Surrogate-model predictions for materials that may not exist (not calculations).

Ca6In2O [P21/c] / ML-DFT-r2SCAN / 44 component of the elastic stiffness tensor in Voigt notation 26.2 GPa
Al4 Li2 Na2 Re1 Te10 [P1, #1] / ML-DFT-r2SCAN / 44 component of the elastic stiffness tensor in Voigt notation 10.4 GPa
Cu9 Mn1 V2 [P4/mmm, #123] / ML-DFT-r2SCAN / 44 component of the elastic stiffness tensor in Voigt notation 101.6 GPa
Ba5 Ga5 Sn1 [P-6m2, #187] / ML-DFT-r2SCAN / 44 component of the elastic stiffness tensor in Voigt notation 19.8 GPa
O4 Pt1 Sn1 [Cmmm, #65] / ML-r2SCAN+U / 44 component of the elastic stiffness tensor in Voigt notation 83.3 GPa
Al2 La1 Pt2 [I4/mmm, #139] / ML-DFT-r2SCAN / 44 component of the elastic stiffness tensor in Voigt notation 37.8 GPa
Al2 Ta1 Ti3 Zr6 [Cm, #8] / ML-DFT-r2SCAN / 44 component of the elastic stiffness tensor in Voigt notation 49.2 GPa
Sn1 Ti1 [P2₁/m, #11] / ML-DFT-r2SCAN / 44 component of the elastic stiffness tensor in Voigt notation 41.2 GPa